Estimated by a model fitted to DFT

Calculations on P migration by the interstitial mechanism in SiC in F-43m (3C, charge 0) with ML-predicted r2SCAN yield a migration barrier of 1.46 eV.